bismuth chromium telluride Bi$_{3}$CrTe$_{6}$ (P2$_{1}$/m), (001) surface plane, from the bulk band edges; ML-r2SCAN+rVV10; ionization energy: 4.92 eV
(001) zinc silicate-II surface, from the bulk band edges; ML-DFT (r2SCAN); ionization energy: 7.71 eV
(010) Ca$_{3}$Se$_{2}$S surface (Immm), from the bulk band edges; ML-r2SCAN+rVV10; ionization energy: 4.93 eV
copper zinc oxide Cu$_{2}$ZnO$_{3}$ (Pnma), (110) surface plane, from the bulk band edges; ML-hybrid DFT (HSE06); ionization energy: 6.48 eV